Estimates from a network trained on simulations.

ML-r2SCAN predicts that Ca2LaAl6 (space group P6/mmm) has a resistivity at 300 K of 35 μΩ cm.
ML-r2SCAN+rVV10 with HSE06 band edges gives a Ta(100) contact to WSSe monolayer (Se side down) (remark: this method failed a lab check) an electron barrier of 0.7 eV.
ML-r2SCAN predicts that amorphous Y-Si-Al-O (cation ratio Y:Si:Al = 49:29:22) (remark: a learned potential made the glass) has a formation energy of -3.4 eV/atom.
ML-r2SCAN+rVV10 gives Si4I6Cl4Cu4Se4 (space group P21/c) a bulk modulus of 14 GPa.
ML-r2SCAN+rVV10 predicts that amorphous Hf-Al-La-O (cation ratio Hf:Al:La = 58:22:20) (remark: a learned potential made the glass) has a density of 7.6 g/cm³.
ML-r2SCAN with HSE06 band edges predicts that Co2Pd on H-terminated diamond(001) (remark: this method failed a lab check) has an electron barrier of 4.9 eV.
ML-r2SCAN+rVV10 with HSE06 band edges predicts that H in an interstitial position in KCuTe (space group Pnma) (remark: further charges may be stable) has a transition level above valence band (0/-1) of 0.8 eV.
ML-HSE06 predicts that the Na2Li3Al4CuTe9 (113) surface (space group P-1) (from the bulk band edges) has an ionization potential of 5.5 eV.